Estimates for ideal, clean interfaces

Q: What does estimated r2SCAN+rVV10 give for a film of hexagonal yttrium diboride (11-20) on ZrSi2-type hafnium digermanide (010)?
A: The work of interfacial separation is 3.02 J/m².

Task: estimate the estimated r2SCAN+rVV10 result for P6/mmm ScB2(11-20) on P6/mmm BaAg5(11-21).
Answer: work of interfacial separation 2.24 J/m²

Task: estimate the estimated r2SCAN+rVV10 result for P4/mmm CuAu(001) on Pn-3m SiC2N4(100) (remark: this method failed a lab check: work of separation).
Answer: work of interfacial separation 1.67 J/m²

Task: estimate the estimated r2SCAN+rVV10 result for the tantalum(110)–indium tantalate (−111) interface (remark: this method failed a lab check: a work of adhesion's change between two substrates).
Answer: work of separation (WoS) 2.67 J/m²

Task: estimate the estimated r2SCAN+rVV10 result for the cobalt aluminide (110)–tungsten disilicide (101) interface (remark: this method has passed no lab check, and failed one on pairs that react).
Answer: work of separation (WoS) 4.18 J/m²

Q: What does estimated r2SCAN+rVV10 give for a film of β-ZrMo<sub>2</sub>O<sub>8</sub>(001) on tetragonal AlGaAs<sub>2</sub>(100) [zincblende (110)]?
A: The work of interfacial separation is 0.98 J/m².

Task: estimate the estimated r2SCAN+rVV10 result for Pa-3 PtAs2(110) on R-3m CsICl2(01-12).
Answer: work of interfacial separation 0.76 J/m²

Task: estimate the estimated r2SCAN+rVV10 result for a film of cubic YPt<sub>3</sub>(110) on cubic LuRh<sub>2</sub>(110).
Answer: work of interfacial separation 4.36 J/m²

Q: What does estimated r2SCAN+rVV10 give for the strontium(111)–PtCoO<sub>2</sub>(01−12) interface (remark: this method has passed no lab check, and failed one on pairs that react)?
A: The work of separation (WoS) is 2.35 J/m².

Q: What does estimated r2SCAN+rVV10 give for a film of tetragonal copper dialuminide (110) on cubic SrTl(111)?
A: The work of interfacial separation is 1.57 J/m².

Q: What does estimated r2SCAN+rVV10 give for a film of hexagonal Pt<sub>2</sub>Si<sub>3</sub>(0001) on tetragonal Ta<sub>5</sub>Ge<sub>3</sub>(110)?
A: The work of interfacial separation is 3.72 J/m².

Q: What does estimated r2SCAN+rVV10 give for a film of β′-TaRu(101) on cubic erbium antimonide (100)?
A: The work of interfacial separation is 2.5 J/m².

Q: What does estimated r2SCAN+rVV10 give for a film of hexagonal dihafnium sulfide (0001) on CsCl-type TmTl(111)?
A: The work of interfacial separation is 2.79 J/m².

Q: What does estimated r2SCAN+rVV10 give for Pmmn Ag3Sn(001) on P63/mmc Ti2InN(10-10)?
A: The work of interfacial separation is 1.56 J/m².

Q: What does estimated r2SCAN+rVV10 give for P6/mmm FeSn(10-10) on P6/mmm SrPd5(0001)?
A: The work of interfacial separation is 3.23 J/m².

Q: What does estimated r2SCAN+rVV10 give for the sodium(110)–Hf-terminated strontium hafnate (101) interface (remark: this method failed a lab check: a work of adhesion's change between two substrates)?
A: The work of separation (WoS) is 0.8 J/m².

Q: What does estimated r2SCAN+rVV10 give for a film of hexagonal tantalum disilicide (0001) on rhombohedral Ca<sub>2</sub>PI(0001) (remark: this method failed a lab check: work of separation)?
A: The work of interfacial separation is 0.45 J/m².

Task: estimate the estimated r2SCAN+rVV10 result for R-3c Ni3C(11-23) on Pm-3m TbZn(100).
Answer: work of interfacial separation 4.29 J/m²

Task: estimate the estimated r2SCAN+rVV10 result for a film of orthorhombic zirconium digermanide (021) on tetragonal Cs<sub>2</sub>HgO<sub>2</sub>(101) (remark: this method failed a lab check: work of separation).
Answer: work of interfacial separation 0.43 J/m²

Task: estimate the estimated r2SCAN+rVV10 result for a film of rhombohedral LiPb(11-20) on rhombohedral Ge<sub>4</sub>As<sub>2</sub>Te<sub>7</sub>(0001) (remark: this method failed a lab check: work of separation).
Answer: work of interfacial separation 0.56 J/m²

Task: estimate the estimated r2SCAN+rVV10 result for Immm Nb3B4(001) on Pna21 MgSiN2(010) (remark: this method failed a lab check: work of separation).
Answer: work of interfacial separation 2.52 J/m²

Task: estimate the estimated r2SCAN+rVV10 result for the CuPd(110)–sodium tantalate (001) interface (remark: this method failed a lab check: a work of adhesion's change between two substrates).
Answer: work of separation (WoS) 1.09 J/m²

Task: estimate the estimated r2SCAN+rVV10 result for Fm-3m Fe3Al(100) on P63/mmc PtSb(10-10).
Answer: work of interfacial separation 2.85 J/m²

Task: estimate the estimated r2SCAN+rVV10 result for the gallium(010)–α-cristobalite-type silica(101) interface (remark: this method failed a lab check: a work of adhesion's change between two substrates).
Answer: work of separation (WoS) 0.24 J/m²

Task: estimate the estimated r2SCAN+rVV10 result for a film of fcc aluminum(110) on monoclinic alumina(100) (remark: this method failed a lab check: work of separation).
Answer: work of interfacial separation 0.45 J/m²

Q: What does estimated r2SCAN+rVV10 give for a film of orthorhombic ditungsten carbide (010) on hcp lutetium(0001)?
A: The work of interfacial separation is 4.68 J/m².

Task: estimate the estimated r2SCAN+rVV10 result for P63/mmc Mo2GaC(0001) on I41/amd Sn(110).
Answer: work of interfacial separation 3.19 J/m²

Task: estimate the estimated r2SCAN+rVV10 result for a film of cubic LaRh<sub>2</sub>(110) on fluorite calcium fluoride (110) (remark: this method failed a lab check: work of separation).
Answer: work of interfacial separation 1.11 J/m²

Task: estimate the estimated r2SCAN+rVV10 result for C2/m Al2O3(100) on P63mc PbI2(0001).
Answer: work of interfacial separation 0.22 J/m²

Q: What does estimated r2SCAN+rVV10 give for R-3m RbTbSe2(10-14) on R-3 ZnPdF6(0001)?
A: The work of interfacial separation is 1.24 J/m².

Task: estimate the estimated r2SCAN+rVV10 result for Pm-3m LaSn3(110) on I-42d AgInSe2(110) (remark: this method failed a lab check: work of separation).
Answer: work of interfacial separation 1.02 J/m²

Q: What does estimated r2SCAN+rVV10 give for a film of cubic ruthenium aluminide (100) on tetragonal dihafnium silicide (001)?
A: The work of interfacial separation is 6.39 J/m².